Surrogate-model predictions

## Pnma BaCu2Se2(001) on R-3m RbHoO2(10-14)
ML-predicted r2SCAN+rVV10 results
W_sep: 0.9 J/m2

## hexagonal Hf(10-10) deposited on rhombohedral KLuS2(0001)
ML-predicted r2SCAN+rVV10 results
remark: this method failed a lab check: work of separation
W_sep: 0.3 J/m2